# Predictions of a model fitted to DFT for known or invented materials (not simulated directly)

We ran ML-r²SCAN on WRh₃ (No. 194) and found that its resistivity at 300 K is 20.7 μΩ cm. We ran ML-r²SCAN on Ti₂MoN₂ (No. 166) and found that its resistivity at 300 K is 24.1 μΩ cm. We ran ML-r²SCAN on Ti₂F (No. 139) and found that its resistivity at 300 K is 30.4 μΩ cm. We ran ML-r²SCAN on Al2HfSn (Fm-3m) and found that its resistivity at 300 K is 16.5 μΩ cm. We ran ML-r²SCAN on Hf₂TaCu₂ (No. 12) and found that its resistivity at 300 K is 45.1 μΩ cm. When Ba4Ca3Ag4 (P63/mmc) is calculated with ML-r²SCAN, the resistivity at 300 K is 95 μΩ cm. We ran ML-r²SCAN on Pd2Be3B (P63/mmc) and found that its resistivity at 300 K is 17.7 μΩ cm. When Y2Zr2InGa (I4/mmm) is calculated with ML-r²SCAN, the resistivity at 300 K is 66 μΩ cm. When CoMn₂FeN₄ (No. 82) is calculated with ML-r²SCAN, the resistivity at 300 K is 49 μΩ cm. We ran ML-r²SCAN on Ba₂Zn₃In₁₄Ga₃Pd₄ (No. 97) and found that its resistivity at 300 K is 39.2 μΩ cm. We ran ML-r²SCAN on Co2HSi (P21/m) and found that its resistivity at 300 K is 18.9 μΩ cm. When LaSn3 (Pm-3m) is calculated with ML-r²SCAN, the resistivity at 300 K is 25.4 μΩ cm.